1. Ba3Nb2O8(01-12) (R-3m)/GaN(10-10) (P63mc) heterostructure: ML-r²SCAN+rVV10 with HSE06 band edges E_v(film) - E_v(substrate) -1.80 eV
2. Sb2Te2Se(0001) (R-3m)/BiO2(100) (C2/c) heterostructure: ML-r²SCAN+rVV10 with HSE06 band edges E_v(film) - E_v(substrate) 1.52 eV
3. PbS(100) (Fm-3m)/Cu2CdSnS4(001) (I-42m) heterostructure: ML-r²SCAN+rVV10 with HSE06 band edges E_v(film) - E_v(substrate) 0.46 eV
4. PtS(101) (P42/mmc)/Si(111) (Fd-3m) heterostructure, coincidence cell 2: ML-r²SCAN+rVV10 with HSE06 band edges E_v(film) - E_v(substrate) -0.26 eV
5. CaO(100) (Fm-3m)/TaON(100) (P21/c) heterostructure: ML-r²SCAN+rVV10 with HSE06 band edges E_v(film) - E_v(substrate) 1.46 eV
6. LaN(100) (Fm-3m)/SbI3(0001) (R-3) heterostructure: ML-r²SCAN+rVV10 with HSE06 band edges E_v(film) - E_v(substrate) 1.72 eV
7. TeO2(101) (P41212)/CaPtO3(010) (Cmcm) heterostructure: ML-r²SCAN+rVV10 with HSE06 band edges E_v(film) - E_v(substrate) -0.85 eV
8. KCl(100) (Fm-3m)/PbS(111) (Fm-3m) heterostructure: ML-r²SCAN+rVV10 with HSE06 band edges E_v(film) - E_v(substrate) -3.41 eV
9. BaO(100) (Fm-3m)/Li2Te(111) (Fm-3m) heterostructure: ML-r²SCAN+rVV10 with HSE06 band edges E_v(film) - E_v(substrate) -0.85 eV
10. Fm-3m SrS(100) on P-4m2 InGaAs2(100) [zincblende (110)], fit 2: ML-r²SCAN+rVV10 with HSE06 band edges E_v(film) - E_v(substrate) -1.47 eV
11. Pnma K2SO4(010) on C2/m As2Te3(100): ML-r²SCAN+rVV10 with HSE06 band edges E_v(film) - E_v(substrate) -2.85 eV
12. Cu3TaTe4(100) (P-43m)/InP(110) (F-43m) heterostructure: ML-r²SCAN+rVV10 with HSE06 band edges E_v(film) - E_v(substrate) 0.39 eV
13. P21/m PbTi3O7(100) on F-43m BN(110): ML-r²SCAN+rVV10 with HSE06 band edges E_v(film) - E_v(substrate) 0.54 eV
14. KN3(001) (I4/mcm)/BaAl2O4(0001) (P6322) heterostructure: ML-r²SCAN+rVV10 with HSE06 band edges E_v(film) - E_v(substrate) 0.97 eV
15. YAlO3(001) (Pnma)/SiGe(110) (F-43m) heterostructure: ML-r²SCAN+rVV10 with HSE06 band edges E_v(film) - E_v(substrate) -4.60 eV
16. BaSrTi2O6(100) (I4mm) [perovskite (110)]/ZnP2(001) (P43212) heterostructure: ML-r²SCAN+rVV10 with HSE06 band edges E_v(film) - E_v(substrate) -2.38 eV